Estimated by a model fitted to DFT

Compound & Method & Remark & Work of separation [J/m²] \\
\hline
F-43m SiGe(110) on R-3 SbI3(01-12) & ML-estimated r2SCAN+rVV10 & - & 0.75 \\
Pm-3m MgPd(110) on Fm-3m BaS(100) & ML-estimated r2SCAN+rVV10 & this method failed a lab check: work of separation & 0.98 \\
film of tetragonal IrO2 (100) on rhombohedral PtTe (0001) & ML-estimated r2SCAN+rVV10 & - & 0.77 \\
film of orthorhombic InS (010) on cubic ZnS (110) & ML-estimated r2SCAN+rVV10 & - & 0.89 \\
Im-3m Fe(110) on P3221 SiO2(10-11) & ML-estimated r2SCAN+rVV10 & this method failed a lab check: work of separation & 2.6 \\
P63/mmc La(0001) on I4/mmm Gd2BiO2(001) & ML-estimated r2SCAN+rVV10 & - & 2.55 \\
film of cubic HfB12 (111) on hexagonal WN (0001) & ML-estimated r2SCAN+rVV10 & - & 6.99 \\
interface between Au (001) and LaInO3 (010) & ML-estimated r2SCAN+rVV10 & this method failed a lab check: a work of adhesion's change between two substrates & 1.64 \\
film of cubic MnSe (100) on tetragonal BaO2 (001) & ML-estimated r2SCAN+rVV10 & - & 1.05 \\
film of tetragonal CuAu (101) on tetragonal ZrSiO4 (110) & ML-estimated r2SCAN+rVV10 & this method failed a lab check: work of separation & 0.93 \\
film of monoclinic YTaO4 (001) on cubic SrMnO3 (100) & ML-estimated r2SCAN+rVV10 & - & 2.26 \\
film of cubic K (111) on cubic Nb3Ge (111) & ML-estimated r2SCAN+rVV10 & - & 0.97 \\
film of cubic Li (110) on monoclinic LaVO4 (001) & ML-estimated r2SCAN+rVV10 & this method failed a lab check: work of separation & 1.48 \\
film of hexagonal SrAg5 (10-10) on tetragonal WB (001) & ML-estimated r2SCAN+rVV10 & - & 2.24 \\
film of hexagonal SrCuAs (10-10) on cubic ZnRh2O4 (100) & ML-estimated r2SCAN+rVV10 & - & 2.24 \\
Im-3m Na(110) on Cmcm ScGe(111) & ML-estimated r2SCAN+rVV10 & - & 0.86 \\
film of orthorhombic YGe (001) on orthorhombic InS (010) & ML-estimated r2SCAN+rVV10 & this method failed a lab check: work of separation & 1.54 \\
interface between Fe (110) and BaWO4 (101) & ML-estimated r2SCAN+rVV10 & this method failed a lab check: a work of adhesion's change between two substrates & 0.62 \\
film of orthorhombic Cu3Sn (001) on tetragonal TaMoN (001) & ML-estimated r2SCAN+rVV10 & - & 1.28 \\
film of tetragonal TaO2 (100) on orthorhombic SrCO3 (100) & ML-estimated r2SCAN+rVV10 & this method failed a lab check: work of separation & 1.37 \\
Os(0001) on NaF(110) (rock salt structure) & ML-estimated r2SCAN+rVV10 & this method failed a lab check: a work of adhesion's change between two substrates & 0.6 \\
film of cubic Li (100) on cubic GaN (110) & ML-estimated r2SCAN+rVV10 & this method failed a lab check: work of separation & 1.99 \\
film of orthorhombic CuTe (001) on orthorhombic Ag3Sn (001) & ML-estimated r2SCAN+rVV10 & - & 0.5 \\
film of cubic TiCoSb (110) on orthorhombic Sc2Te3 (001) & ML-estimated r2SCAN+rVV10 & - & 1.99 \\